| Compound | Symmetry | Case | Functional | Remark | Result |
|---|---|---|---|---|---|
| barium lanthanum copper sulfide (BaLaCuS3) | Pnma | - | ML-r²SCAN+rVV10 | - | Debye temperature 291 K |
| Ca-Ni-Ga compound Ca2Ni5Ga4 | Fmmm | - | ML-r2SCAN | - | interband ε2 (0.5 eV) 91 |
| Im-3m W(110) on Pnma ScAlO3(100) | - | - | ML-r²SCAN+rVV10 | - | shortest distance across 2.1 Å |
| osmium sesquisilicide (Os2Si3) | Pbcn | substitutional Sb impurity at the Si site | ML-HSE06 | further charges may be stable | transition level below conduction band (+1/0) 0.0 eV |